{"compound": "BaB2Se4", "space_group": "I4/m, no. 87", "method": "ML-r²SCAN, quasi-harmonic to first order", "r2SCAN-calculated average linear thermal expansivity at T = 300 K [ppm/K]": 15.5}
{"compound": "Sn3TiO8", "space_group": "P2/m, no. 10", "method": "ML-r²SCAN, quasi-harmonic to first order", "r2SCAN-calculated average linear thermal expansivity at T = 300 K [ppm/K]": 4.3}
{"compound": "PY3Te2", "space_group": "Immm, no. 71", "method": "ML-r²SCAN, quasi-harmonic to first order", "r2SCAN-calculated average linear thermal expansivity at T = 300 K [ppm/K]": 11.9}
{"compound": "C9H15NO7S", "space_group": "P1, no. 1", "method": "ML-r2SCAN meta-GGA", "mean linear CTE at 300 K [ppm/K]": 23.0}